These calculated values have been blurred a little, so none is exact

baddeleyite (ZrO2), first-neighbour pair formed by a single O vacancy and one Si atom in place of a host Zr atom by approximate HSE06 → thermodynamic charge transition level (-1/-2) from the valence band 5.29 eV
monoclinic HfO2, complex of the V_O defect and a vacancy left by a missing O atom at nearest-neighbour separation by approximate HSE06 → charge-neutral pair binding energy -0.43 eV
BN (F-43m), Y substituting B and migrating via a B vacancy, q = -3, zinc-blende by approximate r2SCAN → long-range migration barrier (in all three dimensions) 4.96 eV
InGaZnO4 (P2/m), nitrogen in place of one oxygen atom paired with a H_i interstitial, an ordered alloy by approximate HSE06 (remark: N_O–H_i(+5) may not be converged) → +5/0 charge-state transition energy above the VBM 0.92 eV
wurtzite GaN, Fe_Ga-O_N complex by approximate HSE06 → binding energy for E_F pinned at the conduction band's bottom 0.94 eV
Hf0.5Zr0.5O2 in hafnia's polar orthorhombic form, with Hf and Zr in alternate (001) planes, Al_Hf-Sr_Hf complex by approximate HSE06 (remark: the host may rearrange around Al_Hf–Sr_Hf(-1)) → -1/-3 thermodynamic level (from VBM) 1.8 eV
bulk 2H-MoS2, nearest-neighbour configuration of a single Ta atom replacing Mo and a vacancy left by a missing Mo atom by approximate HSE06 (remark: Ta_Mo–v_Mo(-3) may not be converged; v_Mo(-3) may not be converged) → binding energy for E_F pinned at the conduction band's bottom -0.83 eV
3C-SiC (F-43m), complex of B on the C site and B in place of one C atom by approximate HSE06 → charge-conserving binding energy for B_C(-1) + B_C(0) → B_C–B_C(-1) 0.76 eV
CdTe, Cr interstitial carrying total charge +1, zinc-blende, unpaired electrons: 5 by approximate r2SCAN (remark: The lowest form's or the saddle's largest moves, in the smaller cell and then in HSE06, add up to over 0.8 Å, so HSE06's value is less sure) → rate-limiting migration barrier (in all three dimensions) 0 eV
Al2O3 (C2/m), Ge in interstitial configuration with charge 0, θ-phase by approximate HSE06 → migration enthalpy (along [0 1 0]) 0.32 eV
bixbyite Y2O3, Zn on Y's site by approximate HSE06 (remark: the host may rearrange around Zn_Y(+1)) → +1/0 charge-state transition energy above the VBM 0.73 eV
β-Ga2O3, single In atom replacing Ga and the N-on-O substitution on neighbouring sites by approximate HSE06 (remark: In_Ga–N_O(+4) can rearrange into a lower defect; In_Ga–N_O(+4) has rearranged away from the named sites; In_Ga–N_O(+4) may not be converged; the host may rearrange around In_Ga–N_O(+4)) → energy lowering upon pairing, In_Ga(0) + N_O(+4) → In_Ga–N_O(+4) -1.72 eV
β-Si3N4, complex of the H interstitial and Al on the Si sublattice at nearest-neighbour separation by approximate HSE06 → location of ε(0/-2) above the valence band edge 4.01 eV
α-quartz SiO2, mobile interstitial Ge carrying total charge 0 by approximate r2SCAN (remark: r2SCAN's barrier changed by +0.38 eV from the smaller supercell to the larger, so it may not be converged in the cell's size; The lowest form's or the saddle's largest moves, in the smaller cell and then in HSE06, add up to over 0.8 Å, so HSE06's value is less sure) → migration barrier (along [0 0 1]) 1.06 eV
wurtzite AlN (P63mc), boron on the aluminum site paired with a N_i interstitial by approximate HSE06 → association energy for B_Al(0) + N_i(0) → B_Al–N_i(0) 1.43 eV
SnO2 (P42/mnm), Nb_Sn-V_Sn pair, q = -3, rutile by approximate r2SCAN → diffusion barrier (along [0 0 1]) 3.6 eV
rutile (TiO2), nearest-neighbor pair of niobium on the titanium site and magnesium in place of one titanium atom by approximate HSE06 (remark: sensitive to the host's soft mode) → neutral complex dissociation energy 3.24 eV
Ge-I, complex of a N_Ge substitution and a silicon atom occupying a germanium site by approximate HSE06 → thermodynamic charge transition level (+1/0) from the valence band 0.5 eV
silicon, +1 state of mobile interstitial K by approximate HSE06 → migration enthalpy (in all three dimensions) 1.62 eV
zinc-blende GaAs, vacancy of As next to a vacancy of Ga by approximate HSE06 → +1/0 transition level relative to the CBM (downward) 1.23 eV
fcc Pt, Co_Pt–V_Pt pair by approximate r2SCAN (remark: In r2SCAN the guest polarises the host, so that the supercell has 24 Bohr magnetons at the lowest form, and 20 at the saddle; The program warned of saddle_point at the lowest form or on the highest hop, so an electronic state may not be the lowest) → migration barrier (in all three dimensions) 1.47 eV
WSe2 (P63/mmc), interstitial As carrying total charge 0, bulk 2H, unpaired electrons: 1 by approximate HSE06 → long-range migration barrier (within the (0 0 1) plane) 1.17 eV
bixbyite In2O3, carbon substituting for oxygen next to a zinc atom occupying an indium site by approximate HSE06 (remark: C_O–Zn_In(+5) may not be converged; C_O(+6) may not be converged) → binding energy at E_F = mid-gap 4.24 eV